Ta on Ge's site in Ca3Ta6Ge4Pb12O43 in Cmc21 was studied in ML-r2SCAN with HSE06 band edges (remark: further charges may be stable), where its transition level ε(+1/0) measured from the VBM equals 2.02 eV.

Within ML-hybrid DFT (HSE06), antisite Ge on the Sb sublattice in GeSb₂Se₇ in P1̄ (remark: further charges may be stable) is found to have a transition level ε(+1/0) measured from the VBM of 0.60 eV.

Within ML-r2SCAN+rVV10 with HSE06 band edges, a P interstitial in Rb₂Mg₅P₄ in Cmcm (remark: further charges may be stable) is found to have a transition level ε(+1/0) measured from the VBM of 0.83 eV.

Interstitial S in ZnS in I4 was studied in ML-DD-RSH-CAM (remark: further charges may be stable), where its transition level ε(+1/0) measured from the VBM equals 1.11 eV.